Values estimated by a neural network for materials that may not exist (not simulated directly).

interface between Ni₄B₃ and ZnSe (001)
functional: ML-r2SCAN with HSE06 band edges
remark: this method failed a lab check
Schottky barrier Φn: 1.08 eV

interface between LaPb₃ and Ga₂AsP (001)
functional: ML-r2SCAN with HSE06 band edges
remark: this method failed a lab check
Schottky barrier Φn: 0.87 eV